Estimates from a network trained on simulations for possibly hypothetical materials (not simulated directly):

Within ML-r²SCAN+rVV10, the monolayer PtS$_{2}$/NiAl(110) interface is found to have a unrelaxed work of separation of 1.35 J/m².
the monolayer SnS/Ga(010) interface was studied in ML-r²SCAN+rVV10, where its unrelaxed work of separation equals 0.96 J/m².
Within ML-r²SCAN+rVV10, monolayer GaTe on Ti3C2Cl2 is found to have a unrelaxed work of separation of 0.21 J/m².
Within ML-r²SCAN+rVV10, monolayer h-BN on TiN(100) is found to have a unrelaxed work of separation of 0.41 J/m².
Within ML-r²SCAN+rVV10, monolayer ZrS3 on PtTe2 is found to have a unrelaxed work of separation of 0.30 J/m².
Within ML-r²SCAN+rVV10, the monolayer GeS/ZrTe$_{2}$ interface is found to have a unrelaxed work of separation of 0.28 J/m².
Within ML-r²SCAN+rVV10, monolayer GaS on NbC(100) is found to have a unrelaxed work of separation of 0.63 J/m².
the monolayer WSSe (S side down)/VN(100) interface was studied in ML-r²SCAN+rVV10, where its unrelaxed work of separation equals 0.60 J/m².
the monolayer ZrNCl/Ir(110) interface was studied in ML-r²SCAN+rVV10, where its unrelaxed work of separation equals 0.64 J/m².
Within ML-r²SCAN+rVV10, monolayer BiOBr on VTe2 is found to have a unrelaxed work of separation of 0.23 J/m².
the monolayer Bi$_{2}$Te$_{3}$/Tl(10-10) interface was studied in ML-r²SCAN+rVV10, where its unrelaxed work of separation equals 0.45 J/m².
the monolayer BiOCl/HfTe$_{2}$ interface was studied in ML-r²SCAN+rVV10, where its unrelaxed work of separation equals 0.20 J/m².
Within ML-r²SCAN+rVV10, the monolayer MoSSe (Se side down)/MoSi$_{2}$(110) interface is found to have a unrelaxed work of separation of 0.77 J/m².
Within ML-r²SCAN+rVV10, the monolayer BiOBr/Rh(110) interface is found to have a unrelaxed work of separation of 0.84 J/m².
Within ML-r²SCAN+rVV10, the monolayer α-In$_{2}$Se$_{3}$ (tetrahedral In down)/Al(100) interface is found to have a unrelaxed work of separation of 0.29 J/m².
Within ML-r²SCAN+rVV10, the monolayer GaTe/NiSi$_{2}$(110) interface is found to have a unrelaxed work of separation of 0.34 J/m².
Within ML-r²SCAN+rVV10, the monolayer α-In$_{2}$Se$_{3}$ (octahedral In down)/Al(100) interface is found to have a unrelaxed work of separation of 4.03 J/m².
the monolayer SnS/TiTe$_{2}$ interface was studied in ML-r²SCAN+rVV10, where its unrelaxed work of separation equals 0.33 J/m².
the monolayer Bi$_{2}$Te$_{3}$/VS$_{2}$ interface was studied in ML-r²SCAN+rVV10, where its unrelaxed work of separation equals 0.29 J/m².
Within ML-r²SCAN+rVV10, the monolayer InSe/Ni(100) interface is found to have a unrelaxed work of separation of 1.88 J/m².
the monolayer MoSi$_{2}$N$_{4}$/Sn(100) interface was studied in ML-r²SCAN+rVV10, where its unrelaxed work of separation equals 0.32 J/m².
the monolayer MoSSe (S side down)/Sb(0001) interface was studied in ML-r²SCAN+rVV10, where its unrelaxed work of separation equals 0.26 J/m².
monolayer ZrSe3 on Bi(0001) was studied in ML-r²SCAN+rVV10, where its unrelaxed work of separation equals 0.49 J/m².
Within ML-r²SCAN+rVV10, the monolayer PtSe$_{2}$/AuIn$_{2}$(111) interface is found to have a unrelaxed work of separation of 0.58 J/m².
Within ML-r²SCAN+rVV10, the monolayer MoTe$_{2}$/In(101) interface is found to have a unrelaxed work of separation of 0.45 J/m².
Within ML-r²SCAN+rVV10, monolayer Sb2Te3 on Cu3Au(111) is found to have a unrelaxed work of separation of 1.01 J/m².
the monolayer PtS$_{2}$/Re(10-10) interface was studied in ML-r²SCAN+rVV10, where its unrelaxed work of separation equals 4.49 J/m².
Within ML-r²SCAN+rVV10, the monolayer HfSe$_{2}$/Pt$_{3}$Sn(111) interface is found to have a unrelaxed work of separation of 0.82 J/m².
the monolayer ZrSe$_{2}$/Ag(100) interface was studied in ML-r²SCAN+rVV10, where its unrelaxed work of separation equals 0.85 J/m².
the monolayer Sb$_{2}$Te$_{3}$/Ga(010) interface was studied in ML-r²SCAN+rVV10, where its unrelaxed work of separation equals 0.78 J/m².
Within ML-r²SCAN+rVV10, the monolayer phosphorene/TaS$_{2}$ interface is found to have a unrelaxed work of separation of 0.33 J/m².
Within ML-r²SCAN+rVV10, the monolayer SnSe/Pb(100) interface is found to have a unrelaxed work of separation of 0.48 J/m².